Surrogate-model predictions

* SiC [F-43m], diffusing Nb interstitials with charge +5, 3C: ML-HSE06 migration barrier 3.56 eV
* m-HfO2, Be on Hf's site next to interstitial Mn: ML-predicted HSE06 complex binding energy for total charge -2 1.2 eV
* α-Al2O3, S on O's site next to interstitial Mn: ML-predicted HSE06 reaction energy gain for S_O(0) + Mn_i(-1) → S_O–Mn_i(-1) 0.49 eV
* zircon-type ZrSiO4, nearest-neighbour configuration of a single Co interstitial and the Fe_i defect: estimated HSE06 (remark: shallow levels aren't counted) +4/+3 level relative to the VBM 1.73 eV
* HfZrO4 [Pc], Y on the Zr sublattice as a nearest neighbour of one Sc atom in place of a host Hf atom, an ordered alloy: ML-estimated HSE06 (remark: shallow levels aren't counted) location of ε(0/-2) above the valence band edge 1.15 eV
* α-GaN, Be at a Ga site next to a N atom at an interstitial site: ML-HSE06 complex binding energy, Be_Ga(0) + N_i(+1) → Be_Ga–N_i(+1) 2.21 eV
* monoclinic ZrO2 [P21/c], Cl-on-O substitution and C occupying one Zr site side by side: ML-HSE06 (remark: shallow levels aren't counted) location of ε(+1/-1) above the valence band edge 4.05 eV
* zinc-blende AlAs, V_As-Cl_i complex: ML-predicted HSE06 (remark: shallow levels aren't counted) -1/-2 charge-state transition energy above the VBM 1.85 eV
* hexagonal La2O3 [P-3m1], nearest-neighbour configuration of C on the O sublattice and a single As atom replacing La: estimated HSE06 binding energy evaluated at mid-gap 2.74 eV
* cubic BN, Lu interstitial in the +3 charge state: surrogate r2SCAN kinetic barrier to long-range diffusion 2.52 eV
* alpha-quartz SiO2 [P3221], Na_i interstitial beside Ca substituting for Si: ML-predicted HSE06 stabilization energy of the pair in Ca_Si(+1) + Na_i(+1) → Ca_Si–Na_i(+2) 0.18 eV
* bulk 2H-MoS2, substitutional Si on the Mo site adjacent to the Sc_Mo substitutional defect: estimated HSE06 binding energy (positive if they attract) (between neutral defects) 0.41 eV
* TiO2 [P42/mnm], vacancy-mediated F diffusion, rutile, on O's site, paired with a vacancy of O, charge +3: ML-estimated HSE06 long-range migration barrier 0.99 eV
* diamond cubic Si [Fd-3m], complex of Au in place of one Si atom and substitutional Au on the Si sublattice: ML-predicted HSE06 (remark: shallow levels aren't counted) ε(-1/-2) referenced to the valence band edge 0.98 eV
* diamond, first-neighbour pair formed by an extra Mn atom between lattice sites and the Al-on-C substitution: ML-HSE06 binding energy (attraction positive) for Al_C(-1) + Mn_i(+2) → Al_C–Mn_i(+1) 3.21 eV
* wurtzite AlN, complex of an arsenic atom occupying a nitrogen site and nickel replacing an aluminum atom: surrogate HSE06 binding energy of the -2 complex 0.84 eV
* c-In2O3, C on O's site next to a vacancy of In: ML-predicted HSE06 binding energy of the +5 complex 5.61 eV
* LaAlO3 [R-3c], migration of interstitial Ga, rhombohedral, charge +3: ML-r2SCAN migration energy 0.99 eV
* Si2N2O [Cmc21], Cl on N's site next to Re on Si's site: ML-estimated HSE06 binding energy (attraction positive) for Cl_N(0) + Re_Si(0) → Cl_N–Re_Si(0) 1.54 eV
* bixbyite Y2O3, La_Y-O_Y complex: surrogate HSE06 binding energy of the pair in charge state +1 0.51 eV
* GeO2, S_int^0, rutile: estimated r2SCAN migration barrier 0.81 eV
* diamond-cubic germanium [Fd-3m], interstitial vanadium diffusion, q=0: ML-r2SCAN meta-GGA migration barrier 0.93 eV
* β-Ga2O3, one O atom in an interstitial position as a nearest neighbour of I on the O sublattice: estimated HSE06 (remark: shallow levels aren't counted) +1/-1 level relative to the VBM 2.64 eV